Rough figures, taken from calculations and perturbed at random

Within approximate DFT-HSE06, a complex of germanium substituting for zirconium and nitrogen substituting for oxygen in baddeleyite (zirconium oxide) is found to have a complex binding energy for (Ge_Zr–N_O)^{+} formed from Ge_Zr^{0} + N_O^{+} (energy released on pairing) of 1.15 eV.
Within approximate DFT-HSE06, a complex of boron substituting for silicon and carbon substituting for nitrogen in sinoite (disilicon dinitride oxide) (remark: B_Si–C_N can rearrange into a lower defect) is found to have a complex binding energy for (B_Si–C_N)^{0} formed from B_Si^{0} + C_N^{0} (energy released on pairing) of 0.57 eV.